These calculated values have been blurred a little, so none is exact

According to approximate HSE06, the tantalum–silicon complex (Ta(Hf)–Si(Hf)) in baddeleyite-type HfO2 has a binding energy (Fermi level in the middle of the gap, > 0 is attractive) of 0.36 eV.
At the approximate HSE06 level, the zirconium–oxygen complex (Zr(Al)–O(N)) in wurtzite AlN (P63mc, no. 186) shows a binding energy (Fermi level at the conduction band minimum, > 0 is attractive) of 1.45 eV.
At the approximate HSE06 level, the hydrogen–boron complex (H(i)–B(C)) in 4H-SiC (P63mc, no. 186) shows a binding energy (neutral defects, > 0 is attractive) of 3.12 eV.
According to approximate HSE06, the vacancy–germanium complex (V(Al)–Ge(Al)) in α-Al2O3 (R-3c, no. 167) (remark: Ge_Al–v_Al(+2) can rearrange into a lower defect; the host may rearrange around Ge_Al–v_Al(+2); Ge_Al–v_Al can rearrange into a lower defect) has a charge-state transition level (2+/+) under the CBM of 7.6 eV.